Estimated by a model fitted to DFT

formula; functional; remark; work of separation [J/m²]
Cs(110) (Im-3m)/ZrSi2(001) (Cmcm) stack; surrogate r2SCAN+rVV10; -; 0.72
Os(0001)/brookite-type TiO2(001) interface; surrogate r2SCAN+rVV10; this method failed a lab check: a work of adhesion's change between two substrates; 1.48